Machine-learning estimates, not calculations

{"compound": "Fd-3m ZnGa2O4(110) on Pm-3m SrZrO3(110)", "method": "ML-predicted r2SCAN+rVV10", "work of separation [J/m²]": 2.8}
{"compound": "Cmcm BaPd(010) on F-43m LuNiSb(100)", "method": "ML-predicted r2SCAN+rVV10", "remark": "this method failed a lab check: work of separation", "work of separation [J/m²]": 1.4}
{"compound": "P42/mnm TiO2(100) on R-3m KLaTe2(10-11)", "method": "ML-predicted r2SCAN+rVV10", "work of separation [J/m²]": 0.6}
{"compound": "orthorhombic AlGaN₂(010) [wurtzite (10-10)] covered by cubic ThN(100)", "method": "ML-predicted r2SCAN+rVV10", "remark": "this method failed a lab check: work of separation", "work of separation [J/m²]": 2}
{"compound": "cubic SrCl₂(110) covered by cubic Co₂MnSi(110)", "method": "ML-predicted r2SCAN+rVV10", "remark": "this method failed a lab check: work of separation", "work of separation [J/m²]": 0.6}
{"compound": "orthorhombic ZrGeTe₄(010) covered by tetragonal TiAl₃(112)", "method": "ML-predicted r2SCAN+rVV10", "remark": "this method failed a lab check: work of separation", "work of separation [J/m²]": 0.7}
{"compound": "β-ThCl₄(101) covered by tetragonal Li₂CN₂(100)", "method": "ML-predicted r2SCAN+rVV10", "work of separation [J/m²]": 0.3}
{"compound": "C15 YPt₂(110) covered by cubic RuAl(100)", "method": "ML-predicted r2SCAN+rVV10", "work of separation [J/m²]": 3.8}
{"compound": "tetragonal HfO₂(100) covered by TaN(101̄1) (P6̄2m)", "method": "ML-predicted r2SCAN+rVV10", "remark": "this method failed a lab check: work of separation", "work of separation [J/m²]": 2.2}
{"compound": "tetragonal CuGaSe₂(101) covered by hexagonal LiO(0001)", "method": "ML-predicted r2SCAN+rVV10", "work of separation [J/m²]": 0.6}
{"compound": "orthorhombic LaScO₃(001) covered by cubic Ge(100)", "method": "ML-predicted r2SCAN+rVV10", "work of separation [J/m²]": 1.2}
{"compound": "rhombohedral Sb₂Te₃(0001) covered by wurtz-stannite Cu₂MgSiS₄(010)", "method": "ML-predicted r2SCAN+rVV10", "work of separation [J/m²]": 0.3}
{"compound": "α-AlAsO₄(0001) covered by trigonal Sc₂C(0001)", "method": "ML-predicted r2SCAN+rVV10", "remark": "this method failed a lab check: work of separation", "work of separation [J/m²]": 4.3}
{"compound": "cubic TiRu(111) covered by hexagonal Zr(0001)", "method": "ML-predicted r2SCAN+rVV10", "work of separation [J/m²]": 4.7}
{"compound": "tetragonal Pb₂ZrTiO₆(110) [perovskite (100)] covered by tetragonal AgIn₅Se₈(001)", "method": "ML-predicted r2SCAN+rVV10", "work of separation [J/m²]": 0.7}
{"compound": "hexagonal Dy(0001) covered by TiSi₂(001) (Fddd)", "method": "ML-predicted r2SCAN+rVV10", "work of separation [J/m²]": 3}